{"formula": "monoclinic Lu3YIn", "sg": "C2/m", "xc": "ML-r2SCAN", "volume [A^3/atom]": 28.1}
{"formula": "hexagonal Sc3MnAlSe7", "sg": "P63", "xc": "ML-r²SCAN+rVV10", "conduction-band effective mass parallel to the ab plane [m_e]": 4.3}
{"formula": "trigonal RbLiTiF6", "sg": "P312", "xc": "ML-r2SCAN", "κL,min [W/mK]": 0.694}
{"formula": "Y5As4P", "sg": "C222", "xc": "ML-r2SCAN", "Debye sound velocity vD [km s⁻¹]": 3.66}
{"formula": "trigonal KCaLaBr6", "sg": "P-31c", "case": "neutral vacant potassium site (Va_K), K-rich", "xc": "ML-r²SCAN+rVV10", "formation energy before geometry optimization [eV]": 5.6}
{"formula": "monoclinic Ca2Au2Al3", "sg": "C2/m", "xc": "ML-r2SCAN", "resistivity × MFP along the best axis [×10⁻¹⁶ Ω m²]": 13.1}
{"formula": "tetragonal ErBi2O4Cl", "sg": "P4/mmm", "xc": "ML-r2SCAN", "frequency of the highest phonon mode [cm⁻¹]": 585}
{"formula": "monoclinic Mg2CuGe", "sg": "P21/m", "xc": "ML-r2SCAN", "second-order elastic constant C66 [GPa]": 41.2}
{"formula": "LiCaP", "sg": "P63/mmc", "xc": "ML-r²SCAN+SOC", "r2SCAN Eg w/ SOC [eV]": 1.56}
{"formula": "orthorhombic Sr4Mn3O10", "sg": "Cmce", "xc": "ML-r²SCAN+U and HSE06", "IR intensity summed over all modes [km/mol]": 15697}
{"formula": "orthorhombic KPbPaS4", "sg": "Imma", "xc": "ML-r²SCAN+rVV10 shifted to the HSE06 gap", "refractive index at a wavelength of 589 nm": 2.54}
{"formula": "tetragonal RbBaO2", "sg": "P42/mmc", "xc": "ML-HSE06", "D_calc [g/cm3]": 4.67}
{"formula": "orthorhombic Ba3Pt2Zn3", "sg": "Cmcm", "xc": "ML-r2SCAN", "imaginary part of the relative permittivity at 633 nm": 12.6}
{"formula": "orthorhombic Ir3Mg2Zn9", "sg": "Immm", "xc": "ML-r2SCAN", "700–1350 nm absorption cross section per volume of a sphere in water in the small-particle limit [μm²/μm³]": 4.99}
{"formula": "trigonal ordered Ba0.5Ca0.5AuGa", "sg": "P-3m1", "xc": "ML-r2SCAN", "energy of cohesion [eV atom⁻¹]": 3.51}
{"formula": "rhombohedral ordered CaHf0.5Zr0.5O3", "sg": "R3", "xc": "ML-r²SCAN+U", "modulus of hydrostatic compression [GPa]": 149}
{"formula": "monoclinic Ba2Sr7InSn4", "sg": "C2/m", "xc": "ML-r2SCAN", "volume [A^3/atom]": 40.0}
{"formula": "La2Cu3Fr2", "sg": "C2/m", "xc": "ML-r2SCAN", "imaginary part of the interband dielectric function at 5 eV": 3.46}
{"formula": "cubic NbRhPdSn", "sg": "F-43m", "xc": "ML-r2SCAN", "unscreened Drude plasma energy [eV]": 2.95}
{"formula": "tetragonal Sr21La3Zn2Ag", "sg": "P-42m", "xc": "ML-r2SCAN", "maximum Drude plasma frequency [eV]": 1.43}
{"formula": "tetragonal K2ZnP4O12", "sg": "I-4", "xc": "ML-r2SCAN", "conduction-band effective mass parallel to the ab plane [m_e]": 0.53}
{"formula": "Cs2Mo3As3", "sg": "P-6m2", "xc": "ML-r²SCAN+rVV10", "luminous transmittance of a 10 nm thick film [%]": 32.0}
{"formula": "trigonal Tb2Pd2Ga", "sg": "P3m1", "xc": "ML-r2SCAN", "imaginary part of the interband dielectric function at 1.5 eV": 20.7}
{"formula": "Y2SF4", "sg": "P42/mnm", "xc": "ML-r2SCAN", "predicted direct-gap volume deformation potential aV [eV]": -2.33}